Estimates for ideal, clean interfaces

Mg(0001)/CaO(001) interface
functional: surrogate r2SCAN+rVV10
remark: this method failed a lab check: a work of adhesion's change between two substrates
W_sep: 0.47 J/m²

TmMg(100) [Pm-3m]/CsPbBr₃(010) [Pnma] interface
functional: surrogate r2SCAN+rVV10
remark: this method failed a lab check: work of separation
W_sep: 1.79 J/m²